Machine-learning estimates, not calculations

crystal, space group, system, theory, remark, result
HfO2, Pca21, "Cu migration by the interstitial mechanism, polar orthorhombic, charge 0", ML-HSE06 hybrid DFT, -, migration barrier 1.23 eV
monoclinic ZrO2, -, Nb_Zr-K_i, ML-estimated HSE06 hybrid DFT, shallow levels aren't counted, (+/0) CTL above the VBM 4.14 eV
tetragonal SrTiO3, #140, "Mo_i diffusion, 2+ charge state", estimated r2SCAN meta-GGA, -, migration barrier 1.64 eV
anatase TiO2, -, Ga_Ti-Li_i, surrogate HSE06 hybrid DFT, -, binding energy Eb for EF at the CBM (energy released on pairing) 0.26 eV
β-Ga2O3, #12, B_Ga-Si_Ga, ML-estimated HSE06 hybrid DFT, -, binding energy Eb for neutral defects (energy released on pairing) 0.07 eV
ZnSe, F-43m, "S migration by the vacancy mechanism, zinc-blende, on Se's site, paired with a vacancy of Se, charge +1", ML-estimated HSE06 hybrid DFT, -, migration barrier 1.97 eV
Si2N2O, Cmc21, vacancy of O next to interstitial Li, ML-predicted HSE06 hybrid DFT, -, binding energy Eb for (V_O-Li_i)³⁺ from V_O²⁺ + Li_i⁺ (energy released on pairing) -1.26 eV
AlAs, -, P_As-Zn_Al, ML-estimated HSE06 hybrid DFT, -, binding energy Eb for (P_As-Zn_Al)⁻ from P_As⁰ + Zn_Al⁻ (energy released on pairing) 0.1 eV
ZnO, -, Mn_i-O_i, ML-HSE06 hybrid DFT, shallow levels aren't counted, (3+/2+) CTL below the CBM 1.88 eV
orthorhombic YF3, #62, "Bi_i diffusion, 1+ charge state", ML-predicted r2SCAN meta-GGA, -, migration barrier 0.96 eV
hexagonal La2O3, -, Zr_La-Mn_i, ML-HSE06 hybrid DFT, shallow levels aren't counted, (2+/+) CTL below the CBM 1.87 eV
wurtzite BeO, P63mc, B on Be's site next to Mo on Be's site, estimated HSE06 hybrid DFT, shallow levels aren't counted, (4-/5-) CTL above the VBM 9.33 eV
GaN, -, B_Ga-Ta_Ga, estimated HSE06 hybrid DFT, -, binding energy Eb for neutral defects (energy released on pairing) 0.34 eV
4H-SiC, -, vanadium substitutional on carbon paired with a vanadium substitutional on silicon, ML-estimated HSE06 hybrid DFT, -, binding energy Eb for (vanadium_C-vanadium_Si)³⁺ from vanadium_C²⁺ + vanadium_Si⁺ (energy released on pairing) 0.39 eV
Si, -, Re_Si-Te_Si, estimated HSE06 hybrid DFT, -, binding energy Eb for (Re_Si-Te_Si)⁰ from Re_Si⁰ + Te_Si⁰ (energy released on pairing) 1.22 eV
AlN, -, Ti_Al-Be_i, ML-predicted HSE06 hybrid DFT, shallow levels aren't counted, (3+/2+) CTL below the CBM 3.57 eV
HfZrO4, #7, "Re_Zr-Cu_i, compositionally ordered alloy", ML-HSE06 hybrid DFT, shallow levels aren't counted, (0/-) CTL above the VBM 4.62 eV
α-quartz GeO2, -, Be_i-N_i, estimated HSE06 hybrid DFT, -, binding energy Eb for (Be_i-N_i)⁻ from Be_i⁰ + N_i⁻ (energy released on pairing) 2.83 eV
romarchite (SnO), -, Zn_Sn-Co_i, surrogate HSE06 hybrid DFT, shallow levels aren't counted, (+/0) CTL above the VBM 0.05 eV
InP, -, Al_In-Ga_P, ML-predicted HSE06 hybrid DFT, shallow levels aren't counted, (2+/+) CTL above the VBM 0.07 eV
rutile SnO2, #136, "vacancy-assisted diffusion of substitutional sulfur on oxygen sites, neutral charge state", ML-estimated r2SCAN meta-GGA, -, migration barrier 2.99 eV
C-type Y2O3, -, Na_Y-H_i, surrogate HSE06 hybrid DFT, shallow levels aren't counted, (+/0) CTL above the VBM 0.72 eV
θ-Al2O3, #12, "vacancy-assisted diffusion of substitutional arsenic on oxygen sites, 1+ charge state", estimated HSE06 hybrid DFT, -, migration barrier 3.36 eV
diamond (C), -, Se_C-Si_C, estimated HSE06 hybrid DFT, shallow levels aren't counted, (+/0) CTL above the VBM 3.26 eV